Estimated by a model fitted to DFT

We ran surrogate HSE06 on the Na_Hf-Te_O pair in polar orthorhombic HfO2 (Pca21) and found that its stabilization energy of the pair in Na_Hf(-3) + Te_O(0) → Na_Hf–Te_O(-3) is 0.85 eV.